Within ML-r²SCAN+rVV10 with HSE06 band edges, a film of cubic TaN(100) on tetragonal LaOBr(001) (remark: this method failed a lab check) is found to have a ΦBn of 0.45 eV. The (001) surface plane of Ag8VS6 (Pmn21) was studied in ML-r²SCAN+rVV10, where its γ_surf equals 0.48 J/m2. Within ML-HSE06, Na_P in NaZnP (P63/mmc) (remark: further charges may be stable) is found to have an E(0/-) - E_VBM of 0.77 eV. ErSb on In2AsP(110) was studied in ML-r2SCAN, where its specific interface energy γi equals -0.04 J/m2. Ta3B4 on GaN(000-1) was studied in ML-r2SCAN, where its specific interface energy γi equals 1.35 J/m2. amorphous Ho2Ti2O7 on a ML WS2 substrate was studied in ML-r²SCAN with hybrid band edges (remark: a learned potential made the glass; this method failed a lab check; 4f levels left out), where its electron barrier from WS2 into Ho2Ti2O7 equals 1.60 eV. Within ML-r2SCAN, Y2Zr4Ti2In3Pd4 (R3m) is found to have an electrical resistivity at 300 K of 147 micro-ohm cm. a solid solution of fluorine in nickel at a temperature of 550 K was studied in ML-r2SCAN, where its intergranular segregation free energy equals -1.46 eV. Within ML-r2SCAN, a-Y0.4Si0.32Al0.28O1.66 (remark: a learned potential made the glass) is found to have a ΔEf of -3.35 eV atom⁻¹. CaSnxTi1−xO3 (x = 0.75)/CaHfO3 grown on LaGa0.75Sc0.25O3(001) was studied in an ML model of a dielectric-dependent hybrid + SOC (remark: this method failed a lab check), where its hole barrier from CaSn0.75Ti0.25O3 into CaHfO3 equals -0.16 eV. a-As0.34Se0.31S0.35 was studied in ML-r²SCAN+rVV10 (remark: a learned potential made the glass), where its energy of formation equals -0.03 eV atom⁻¹. B3AsO6 (P212121) was studied in ML-PBEsol, where its heat of formation equals -2.08 eV atom⁻¹.